Estimates for ideal, clean interfaces

Compound	Functional	Remark	Work of separation per unit area [J m-2]
chalcopyrite AgGaTe2 (110) on an orthorhombic FeSe2 (010) substrate	ML-r²SCAN+rVV10	-	0.4
inverse perovskite Ti3InN (100) on an AlB2-type ThNi2 (10-11) substrate	ML-r²SCAN+rVV10	-	3.06
rhombohedral Ti5Al2C3 (0001) on a tetragonal Th2N2Te (103) substrate	ML-r²SCAN+rVV10	this method failed a lab check: work of separation	2.29
hexagonal Pt2Si3 (0001) on an antifluorite Rh2P (111) substrate	ML-r²SCAN+rVV10	-	3.57
rhombohedral NaScO2 (0001) on a cubic KCl (100) substrate	ML-r²SCAN+rVV10	-	0.47
tetragonal Bi2O2Se (101) on a trigonal Tm2O2S (0001) substrate	ML-r²SCAN+rVV10	-	0.56
rhombohedral Bi3Se4 (0001) on a hexagonal PtSn (10-10) substrate	ML-r²SCAN+rVV10	-	0.4
cubic V3Si (110) on a CsCl-type PrMg (111) substrate	ML-r²SCAN+rVV10	-	3.02
R-3m Bi(0001) on Cmcm Pd3Te2(110)	ML-r²SCAN+rVV10	-	0.85
I-43m Pd16S7(110) on P42/nmc HgI2(001)	ML-r²SCAN+rVV10	this method failed a lab check: work of separation	1.15
hexagonal Sc2O2S (0001) on a palmierite-type Ba3P2O8 (0001) substrate	ML-r²SCAN+rVV10	-	0.4
F-43m GaP(110) on I-42d ZnGeP2(101)	ML-r²SCAN+rVV10	-	0.96